crystal; symmetry; system; theory; ionization potential [eV]
hexagonal magnesium strontium niobium oxide (Mg₃SrNb₂O₉); P6₃/m; (11-20) slab, from the bulk band edges; ML-r2SCAN meta-GGA; 6.83
orthorhombic aluminum iron oxide (Al₃Fe₂O₇); Cmc2₁; (111) slab, from the bulk band edges; ML-HSE06 hybrid DFT; 5.63
trigonal yttrium oxide (Y₂O₃); P31c; (10-10) slab, from the bulk band edges; ML-HSE06 hybrid DFT; 6.05
triclinic Ra₂Na₉Ta₄Au₃O₁₈(001) surface; P-1; from the bulk band edges; ML-r2SCAN meta-GGA; 3.32